Rough figures, taken from calculations and perturbed at random.

Applied to Zn in place of Ge or Si at the interface of Si0.5Ge0.5 on Si(111) (1.95×10¹⁴ per cm²) (remark: the alloy is an ordered stand-in), approximate DFT-r2SCAN gives the segregation energy (from the interior of Si0.5Ge0.5) as about 0.03 eV.
Q: What is the approximate r2SCAN+rVV10 with HSE06 band edges hole barrier from the lower sheet into the upper for a Mo0.75W0.25S2/gallium selenide heterobilayer (remark: this method failed a lab check: barrier for holes)? A: about -0.22 eV.
Approximate DFT-r2SCAN | C substituting for Ge or Si at the Si/Si0.75Ge0.25(001) interface (1.66×10¹⁴ per cm²) (remark: the alloy is an ordered stand-in) | energy relative to the main interface site (in place of Si, in the interior of Si0.75Ge0.25) | about 0.12 eV
The approximate DFT-HSE06 binding energy (positive if they attract) (F_O(+1) + N_i(-3) → F_O–N_i(-2)) for F on O's site next to interstitial N in monoclinic HfO2 (P21/c) (remark: F_O–N_i(-2) can rearrange into a lower defect; F_O–N_i can rearrange into a lower defect; N_i(-3) can rearrange into a lower defect; the host may rearrange around N_i(-3); N_i can rearrange into a lower defect) is 1.1 eV.
Approximate DFT-r2SCAN puts the upper bound on the migration barrier (within the (2 0 -1) plane) for Mn interstitial migration in θ-Al2O3 (C2/m, monoclinic, doubly positive, unpaired electrons: 5) at about 1.31 eV.
Q: What is the approximate r2SCAN (VASP, on a learned potential's structure, coarse mesh) segregation energy per defect for the Rh Σ7(123) GB with interstitials H (site 1) and S (site 3) plus substitutional solutes H (expanded site) and P (compressed site)? A: -1.0 eV.
